Rough figures, taken from calculations and perturbed at random.

At the approximate DFT-HSE06 level, the metastable E(1+/0) - E$_{VBM}$ for a barium–lithium defect pair ($\mathrm{Ba_{Hf}}$–$\mathrm{Li_{i}}$) in monoclinic hafnia (P2$_1$/c, monoclinic) (remark: the host may rearrange around Ba_Hf–Li_i(+1)) is 1.2 eV.
The metastable E(0/1−) - E$_{VBM}$ obtained with approximate DFT-HSE06 for an yttrium–vacancy defect pair ($\mathrm{Y_{Ge}}$–$\mathrm{Vac_{O}}$) in alpha-quartz germania (P3$_1$21, trigonal) (remark: the host may rearrange around Y_Ge–v_O(-1)) is 3.73 eV.
The approximate DFT-r2SCAN data give the metastable E(0/1−) - E$_{VBM}$ for a fluorine–magnesium defect pair ($\mathrm{F_{O}}$–$\mathrm{Mg_{Sc}}$) in cubic scandia (Ia$\bar{3}$, cubic) as about 5.27 eV.
Here the metastable E(0/1−) - E$_{VBM}$ for a lanthanum–scandium defect pair ($\mathrm{La_{Hf}}$–$\mathrm{Sc_{Hf}}$) in HZO (Pc, monoclinic, an ordered alloy) (remark: the host may rearrange around La_Hf–Sc_Hf(0)) is given by approximate DFT-HSE06 as 1.65 eV.
Within the approximate DFT-HSE06 approximation, the metastable E(0/1−) - E$_{VBM}$ for a hafnium–hafnium defect pair ($\mathrm{Hf_{La}}$–$\mathrm{Hf_{La}}$) in A-lanthana (remark: a level of Hf_La–Hf_La(-1) may be missing) takes the value about 5.22 eV.
